# Predictions of a model fitted to DFT for possibly hypothetical materials

Ni3Mn on amorphous HfO2 by ML-r²SCAN (remark: a learned potential made the glass) => ideal work of separation with unrelaxed surfaces 1.93 J/m^2
Ti5W3 (P63/mcm), W and Ti on each other's sites, charge: 0 by ML-r²SCAN => formation energy of a close antisite pair 0.18 eV